Machine-learning estimates, not calculations

We ran ML-estimated r2SCAN+rVV10 on a TaN(10-10) [P-6m2]/CaHI(001) junction (remark: this method failed a lab check: work of separation) and found that its work of separation is 0.27 J m-2. We ran ML-estimated r2SCAN+rVV10 on a SiTe$_2$(01-11)/Cu$_2$ZnSiS$_4$(110) junction (remark: this method failed a lab check: work of separation) and found that its work of separation is 0.27 J m-2. When P63/mmc Mo2GaC(0001) on Pm-3m TiIr3(110) is calculated with ML-estimated r2SCAN+rVV10, the work of separation is 5.85 J m-2. When a Rh(110)/ErMg(100) junction is calculated with ML-estimated r2SCAN+rVV10, the work of separation is 4.87 J m-2. We ran ML-estimated r2SCAN+rVV10 on P42/mnm SnO2(101) on I-4 InPS4(100) and found that its work of separation is 0.67 J m-2. We ran ML-estimated r2SCAN+rVV10 on C2/m NbSb2(20-1) on P213 CoSi(110) and found that its work of separation is 1.67 J m-2. When P-3m1 MgAl2C2(0001) on R-3m Ba3Nb2O8(0001) is calculated with ML-estimated r2SCAN+rVV10, the work of separation is 0.63 J m-2. We ran ML-estimated r2SCAN+rVV10 on Fm-3m CaF2(111) on Fm-3m K2PdCl6(111) and found that its work of separation is 0.38 J m-2. We ran ML-estimated r2SCAN+rVV10 on a ScGe(001)/Mg$_2$NF(100) junction (remark: this method failed a lab check: work of separation) and found that its work of separation is 1.42 J m-2. We ran ML-estimated r2SCAN+rVV10 on Cmce CoGe2(201) on F-43m GaN(110) (remark: this method failed a lab check: work of separation) and found that its work of separation is 1.68 J m-2. When a NbTe$_4$(100)/Li$_2$Te(110) junction is calculated with ML-estimated r2SCAN+rVV10 (remark: this method failed a lab check: work of separation), the work of separation is 0.4 J m-2. We ran ML-estimated r2SCAN+rVV10 on Pnnm Pd2B(010) on R-3m NaInS2(10-14) (remark: this method failed a lab check: work of separation) and found that its work of separation is 1.02 J m-2. We ran ML-estimated r2SCAN+rVV10 on I4/m Nb5Te4(100) on P-3m1 Zr5Te6(11-20) and found that its work of separation is 0.52 J m-2. We ran ML-estimated r2SCAN+rVV10 on the interface between Re(0001) and Si-ended La$_2$SiO$_5$(010) (remark: this method failed a lab check: a work of adhesion's change between two substrates) and found that its work of separation is 1.08 J m-2. When a Cu$_3$TaS$_4$(100)/BeTe(100) junction is calculated with ML-estimated r2SCAN+rVV10, the work of separation is 1.11 J m-2. We ran ML-estimated r2SCAN+rVV10 on a NbAs(001)/ZnV$_2$O$_6$(10-1) junction (remark: this method failed a lab check: work of separation) and found that its work of separation is 2.65 J m-2. We ran ML-estimated r2SCAN+rVV10 on I4/mmm Gd2BiO2(001) on P4/mmm MnIr(101) and found that its work of separation is 2.93 J m-2. We ran ML-estimated r2SCAN+rVV10 on a Mo(110)/Bi$_2$Te$_2$S(0001) junction (remark: this method failed a lab check: work of separation) and found that its work of separation is 1.7 J m-2. We ran ML-estimated r2SCAN+rVV10 on the interface between CuAu(101) and Y-ended YB$_2$(11−21) (remark: this method has passed no lab check, and failed one on pairs that react) and found that its work of separation is 2.51 J m-2. When Fm-3m PbTe(110) on I41/amd ScVO4(101) is calculated with ML-estimated r2SCAN+rVV10, the work of separation is 0.6 J m-2. When Pm-3m MgAg(100) on Pm-3m SrMg(110) is calculated with ML-estimated r2SCAN+rVV10, the work of separation is 1.72 J m-2. When a Ti$_2$Se(100)/Ti$_2$O(0001) junction is calculated with ML-estimated r2SCAN+rVV10, the work of separation is 3.57 J m-2. We ran ML-estimated r2SCAN+rVV10 on an AlSb(110)/Cu$_2$CdGeTe$_4$(110) junction and found that its work of separation is 0.81 J m-2. We ran ML-estimated r2SCAN+rVV10 on a Ni$_3$Sn$_4$(100)/SrCO$_3$(101) junction (remark: this method failed a lab check: work of separation) and found that its work of separation is 0.73 J m-2.